At the ML-DFT (r2SCAN) level, a crystalline Ca gate electrode on Al2O3 (remark: a learned potential made the glass; this method failed a lab check) shows a metal gate effective work function of 3.17 eV.
According to ML-DFT (r2SCAN), a Ca3Ru gate electrode on ZrO2 (remark: a learned potential made the glass; this method failed a lab check) has a metal gate effective work function of 3.55 eV.
At the ML-DFT (r2SCAN) level, Ti3Pd on amorphous HfSiO4 (remark: a learned potential made the glass; this method failed a lab check) shows a metal gate effective work function of 3.98 eV.
According to ML-DFT (r2SCAN), a crystalline V gate electrode on SiO2 (remark: a learned potential made the glass; this method failed a lab check) has a metal gate effective work function of 3.90 eV.